ML estimates for materials that may not exist (not first-principles results)

VGe₂ on 4H-SiC(000-1) by ML-DFT-r2SCAN => interface energy 2.0 J/m²
CoPd₂TlH (Pmmm) by ML-DFT-r2SCAN => resistivity at 300 K 17 μΩ cm
ThGeSe₃ (P2₁/m), single Th ↔ Ge site swap, charge: 0 by ML-DFT-r2SCAN => energy to exchange two nearby atoms 0.9 eV
amorphous Mg-Al-B-O (cation ratio Mg:Al:B = 74:19:7) by ML-DFT-r2SCAN (remark: a learned potential made the glass) => static dielectric constant 9
MgTi3N (Cmcm) by ML-DFT-r2SCAN => energy of formation -0.8 eV per atom
ordered MgIn₀.₅Ga₁.₅O₄ (R-3m), (10-14) surface, from the bulk band edges by ML-DFT-r2SCAN => ionization potential 6.9 eV
ThCu₄As (F-43m), (311) surface by ML-RPBE => adsorption energy of O by RPBE -1.9 eV
NbPd₅Cu₄ (P4/mmm) by ML-DFT-r2SCAN => energy of formation -0.2 eV per atom
bilayer InSiS3 by ML-r²SCAN+rVV10 (remark: this method failed a lab check) => work of separation 0.24 J/m²
ordered CsK₀.₅Na₀.₅Se (Fmm2) by ML-r²SCAN+rVV10 => energy of formation -1.3 eV per atom
GaY4N6 (C2/m), (10-1) surface by an ML model of the study of adsorption in HSE06+D4 (starting from r²SCAN's structures) => adsorption energy of OH by HSE06+D4 -0.8 eV
Ag3SbO4 (P4122), (001) surface by ML-DFT-r2SCAN => ionization potential 5.7 eV
ScTi3Sn (Cmcm), (100) surface by ML-DFT-r2SCAN => work function 3.8 eV
In₀.₁₈₇₅Al₀.₀₆₂₅Ga₀.₇₅Sb/In₀.₂₅Al₀.₇₅As₀.₁₈₇₅Sb₀.₈₁₂₅ heterojunction, (001) orientation, at the in-plane lattice constant of In₀.₆₂₅Al₀.₃₇₅As by ML-HSE06 with spin–orbit coupling (remark: this method failed a lab check) => hole barrier from the first layer into the second 0.4 eV
PdSe (R3m), Se vacancy migration, path: the easiest by ML-r²SCAN on a learned potential's paths => migration barrier 1.0 eV
In₀.₂₅Al₀.₃₁₂₅Ga₀.₄₃₇₅As/In₀.₈₁₂₅Al₀.₁₈₇₅P heterojunction, (001) orientation, at the in-plane lattice constant of In₀.₈₇₅Al₀.₁₂₅As by ML-HSE06 with spin–orbit coupling (remark: this method failed a lab check) => electron barrier from the first layer into the second 0.2 eV
Na₃Rh₅Ga₃H₅ (Pmmn) by ML-DFT-r2SCAN => predicted band gap 0.0 eV
Pt₈Zn₂Ag (C2/m) by ML-DFT-r2SCAN => shear modulus 64 GPa
K₂ZnGeS₄ (I-4), (110) surface by ML-r²SCAN+rVV10 => surface energy 0.5 J/m²
CsSrPdF₅ (P-1) by ML-r²SCAN+U and HSE06 => static permittivity 6.1
Zn2MnSnO6 (C2) by ML-r²SCAN+U => energy of formation -1.8 eV per atom
Hf₂CuZnRh₂Al₂ (P-4m2) by ML-DFT-r2SCAN => bulk modulus 168 GPa
Bi₃Cd/HfO₂ interface by ML-DFT-r2SCAN (remark: a learned potential made the glass) => unrelaxed work of separation 0.3 J/m²
Sr₂Ag₆Pd (Cmcm), (110) surface by ML-DFT-r2SCAN => surface energy 0.8 J/m²
Y5Ga17IrAu6 (P4/mmm) by ML-DFT-r2SCAN => energy of formation -0.6 eV per atom
Rb₃Ta₃W₁₃S₃₂ (P-6m2) by ML-r²SCAN+rVV10 => predicted band gap 1.5 eV
amorphous As₃Se₇ by an ML model of a learned potential => density 4.2 g/cm³
amorphous Al83Hf6Cu6La5 oxide by ML-r²SCAN with HSE06's shift (remark: a learned potential made the glass; this method failed a lab check) => predicted Tauc gap 5.2 eV
MgRuGa2 (Fm-3m), (331) surface by ML-DFT-r2SCAN => work function 3.9 eV
CoRh₂ (I4₁/amd), (001) surface by ML-DFT-r2SCAN => work function 4.8 eV
ZrVRh₂S₇ (R3) by ML-r²SCAN+rVV10 => bulk modulus 92 GPa
β-Al₀.₅Ga₁.₅O₃/β-Al₀.₇₅In₀.₅Ga₀.₇₅O₃ heterojunction, (001) orientation, at the in-plane lattice constant of β-In₀.₂₅Ga₁.₇₅O₃ by an ML model of a dielectric-dependent hybrid with spin–orbit coupling (remark: this method failed a lab check) => electron barrier from the first layer into the second -0.2 eV